Machine-learning estimates for materials that may not exist (not simulated directly):

Q: What does ML-r²SCAN give for Zr$_2$NiP [P2$_1$/m]?
A: The absorption cross section per unit volume of a small sphere in water from 400 to 700 nm is 13.9 μm²/μm³.

Task: estimate the ML-r²SCAN result for Sr$_2$Ni$_4$GaNb [P$\bar{3}$m1].
Answer: absorption cross section per unit volume of a small sphere in water from 400 to 700 nm 18.5 μm²/μm³

Q: What does ML-r²SCAN give for Ce$_3$Ni$_2$As$_2$N$_3$ [I4/mmm]?
A: The absorption cross section per unit volume of a small sphere in water from 400 to 700 nm is 15.1 μm²/μm³.

Task: estimate the ML-r²SCAN result for Rh4GeSb3 [Pm].
Answer: absorption cross section per unit volume of a small sphere in water from 400 to 700 nm 11.8 μm²/μm³

Q: What does ML-r²SCAN give for YZr$_2$GaO [P4/mmm]?
A: The absorption cross section per unit volume of a small sphere in water from 400 to 700 nm is 14.5 μm²/μm³.

Task: estimate the ML-r²SCAN result for Y$_3$Ni$_4$Al$_7$ [C2/m].
Answer: absorption cross section per unit volume of a small sphere in water from 400 to 700 nm 18.5 μm²/μm³

Q: What does ML-r²SCAN give for Be3Ga8Fe3Ge4 [P-1]?
A: The absorption cross section per unit volume of a small sphere in water from 400 to 700 nm is 7.70 μm²/μm³.

Q: What does ML-r²SCAN give for MgRhPt2B [P4/mmm]?
A: The absorption cross section per unit volume of a small sphere in water from 400 to 700 nm is 14.9 μm²/μm³.

Task: estimate the ML-r²SCAN result for Hf$_4$Al$_3$Pd$_3$Pt$_4$ [Amm2].
Answer: absorption cross section per unit volume of a small sphere in water from 400 to 700 nm 13.1 μm²/μm³

Q: What does ML-r2SCAN+rVV10 give for Pd$_3$InTe$_8$ [R$\bar{3}$]?
A: The absorption cross section per unit volume of a small sphere in water from 400 to 700 nm is 14.4 μm²/μm³.

Task: estimate the ML-r²SCAN result for LaPd$_4$Ag$_2$ [I4/mmm].
Answer: absorption cross section per unit volume of a small sphere in water from 400 to 700 nm 17.1 μm²/μm³

Task: estimate the ML-r²SCAN result for Ca$_2$PtRhN [P4/mmm].
Answer: absorption cross section per unit volume of a small sphere in water from 400 to 700 nm 26.1 μm²/μm³